These calculated values have been blurred a little, so none is exact.

In the approximate r2SCAN description of the a-HfO₂/crystalline W₃Ag interface, with 7 interfacial O atoms per nm² (remark: a learned potential made the glass), the unrelaxed work of adhesion is about 2.89 J m-2.
The value we adopt for the approximate HSE06 energy of the highest-lying transition state in which the impurity atom moves of migration of the Sc_{Al}–V_{Al} pair in corundum Al₂O₃ (q=-3) is about 2.1 eV.
Approximate r2SCAN (VASP, relaxed, k points: 3, spin orbit: False) energy change on segregation from the bulk for substitutional In at Ge site 11, coordinated by 4 Ti, 2 Ge and 1 Si, on the film side of the a-Ti₀.₅₀(Si,Ge)0.50/Si₀.₅Ge₀.₅ interface (wide sample 4): about -0.8 eV.
Method: approximate r2SCAN; property: dopant energy in bulk Ge relative to bulk Si₀.₂₅Ge₀.₇₅; structure: Ge on (001)-oriented Si₀.₂₅Ge₀.₇₅ with Sn occupying Ge or Si lattice sites at the interface (2D concentration of 1.59×10¹⁴ atoms per cm²) (remark: the alloy is an ordered stand-in); value: -0.05 eV.
Question: For substitutional aluminum on the silicon site complexed with substitutional beryllium on the silicon site in 4H-SiC, what is the pair binding energy (Al_{Si}⁰ + Be_{Si}⁰ ⇌ (Al_{Si}–Be_{Si})⁰, energy cost of separating the pair) in approximate HSE06? Answer: about 0.36 eV.
Here the valence band offset of PtTe₂ with respect to PtSTe for PtSTe on PtTe2 (remark: this method failed a lab check: barrier for holes) is given by approximate r2SCAN+rVV10 with HSE06 band edges as 0.59 eV.
System: substitutional boron on the carbon site complexed with substitutional magnesium on the silicon site in 4H-SiC (P6₃mc, hexagonal) (remark: B_C–Mg_Si can rearrange into a lower defect); functional: approximate HSE06; metastable charge-state transition level (+1/+2) under the CBM: 3.1 eV.
